Estimated by a model fitted to DFT

- 4H-SiC, F occupying one C site paired with one As atom in place of a host C atom at nearest-neighbour distance: ML-HSE06 complex binding energy with E_F at mid-gap 0.61 eV
- zinc-blende GaAs (F-43m), Ge on Ga's site next to interstitial vanadium (V, which isn't a vacancy): surrogate HSE06 (remark: shallow levels aren't counted) (2+/1+) CTL below the CBM 0.54 eV
- alpha-quartz SiO2, Al-for-Si substitution paired with an interstitial vanadium atom: ML-predicted hybrid DFT (HSE06) (remark: shallow levels aren't counted) trap level Et − Ev (-/2-) 7.68 eV
- m-HfO2, In_Hf-Li_Hf complex: ML-predicted HSE06 charge-neutral pair binding energy 1.01 eV
- hexagonal GaN, Hf on Ga's site next to interstitial Co: ML-predicted HSE06 (remark: shallow levels aren't counted) charge transition level (+3/+2) below the conduction band minimum 2.41 eV
- sinoite (Si2N2O), complex of P at a Si site and S substituting for N: ML-predicted HSE06 equilibrium binding energy at mid-gap -0.48 eV
- β-Ga2O3 (C2/m), one Cd atom in place of a host Ga atom in the first coordination shell of Sb on the Ga sublattice: ML-predicted HSE06 charge-conserving binding energy for Cd_Ga(-1) + Sb_Ga(0) → Cd_Ga–Sb_Ga(-1) 0.13 eV
- silicon, extra, interstitial Cr atom beside S replacing a Si atom: ML-estimated HSE06 fixed-charge binding energy for S_Si(+1) + Cr_i(+1) → S_Si–Cr_i(+2) 0.43 eV
- diamond (C), single Mn interstitial as a nearest neighbour of the S-on-C substitution: surrogate HSE06 binding energy with the Fermi level at mid-gap 1.34 eV
- theta-Al2O3, Ga on the Al site paired with a Zr atom occupying an Al site: ML-estimated HSE06 binding energy associated with Ga_Al(0) + Zr_Al(+1) → Ga_Al–Zr_Al(+1) 0.02 eV
- rutile TiO2, Sn on Ti's site next to interstitial H: surrogate HSE06 (remark: shallow levels aren't counted) transition level above valence band (+1/0) 3.18 eV
- 2H-MoS2 (P63/mmc), nearest-neighbour configuration of the N-on-S substitution and the Na_Mo substitutional defect: ML-predicted HSE06 binding energy when E_F lies at mid-gap 0.3 eV